Tm3Au3Sb4 (I-43d, No. 220), Au self-interstitial (Au_i) by ML-HSE (remark: further charges may be stable; 4f levels left out) => (+1/0) donor level above the valence band 0.99 eV
Magnéli phase W10O29 by ML-PBEsol with spin–orbit coupling => resistivity ρ at 300 K 25.1 uOhm cm
AgMg2BiS4 (I-42m, No. 121) by ML-r²SCAN => effective mass of holes 1.33 m_0
SrRh4Sb2 (P4_2/mnm, No. 136) by ML-GGA-PBEsol => resistivity ρ at 300 K 38.3 uOhm cm